Estimated by a model fitted to DFT

monoclinic gallium sesquioxide, Br–S defect pair (Br_O–S_O); surrogate HSE06 hybrid DFT; binding energy of the complex for Fermi energy at mid-gap (energy cost of separating the pair) 0.06 eV
monoclinic HfO2 [P21/c], Be on Hf's site next to N on O's site; surrogate HSE06 hybrid DFT (remark: shallow levels aren't counted); ε(2+/3+) − E_v 1.48 eV
beryllium monoxide (BeO) [P6_3mc, no. 186], migration of the F_O–Va_O pair, wurtzite, 3+ charge state; ML-r2SCAN meta-GGA; migration barrier 1.87 eV
hexagonal La2O3 [P-3m1], N on O's site next to Se on O's site; surrogate HSE06 hybrid DFT; binding energy of the complex for (N_O-Se_O)^{•••••••} from N_O^{•••••} + Se_O^{••} (energy cost of separating the pair) 0.17 eV